# Surrogate-model predictions (not first-principles results)

When melt-quenched amorphous P-Fe (47 at.% Fe, balance P) is calculated with ML-r2SCAN (remark: a learned potential made the glass), the density is 5.68 g/cm³.
We ran ML-r2SCAN on orthorhombic CaGe2O5 (No. 64) (evaluated at temperature T = 300 K) and found that its isotopically pure lattice thermal conductivity is 4.1 W/(m K).
We ran ML-r2SCAN on a (101)-oriented surface of tetragonal GdGa2Ge2 (No. 139) and found that its work function is 3.61 eV.
We ran ML-r2SCAN+rVV10 on melt-quenched amorphous Ga-Te-Ge (40 at.% Te and 15 at.% Ge, balance Ga) (remark: a learned potential made the glass) and found that its formation energy is -0.17 eV/atom.